Tl(0001)–monolayer SnSe<sub>2</sub> interface by ML-r2SCAN+rVV10 with HSE06 band edges (remark: this method failed a lab check) -> electron barrier 0.04 eV
NiAl(110)–monolayer antimonene interface by ML-r2SCAN+rVV10 with HSE06 band edges (remark: this method failed a lab check) -> electron barrier 0.67 eV
Pd(111)–monolayer GaTe interface by ML-r2SCAN+rVV10 with HSE06 band edges (remark: this method failed a lab check) -> electron barrier 0.97 eV
Cd(10-10)–monolayer PtS<sub>2</sub> interface by ML-r2SCAN+rVV10 with HSE06 band edges (remark: this method failed a lab check) -> electron barrier 0.72 eV
1T-TaS<sub>2</sub>–monolayer TiS<sub>3</sub> interface by ML-r2SCAN+rVV10 with HSE06 band edges (remark: this method failed a lab check) -> electron barrier 0.59 eV
Ti<sub>2</sub>CCl<sub>2</sub>–monolayer SnS<sub>2</sub> interface by ML-r2SCAN+rVV10 with HSE06 band edges (remark: this method failed a lab check) -> electron barrier 0.25 eV
Ru(0001)–monolayer MoSSe (Se side down) interface by ML-r2SCAN+rVV10 with HSE06 band edges (remark: this method failed a lab check) -> electron barrier 0.93 eV
Zn(10-10)–monolayer GaS interface by ML-r2SCAN+rVV10 with HSE06 band edges (remark: this method failed a lab check) -> electron barrier 0.74 eV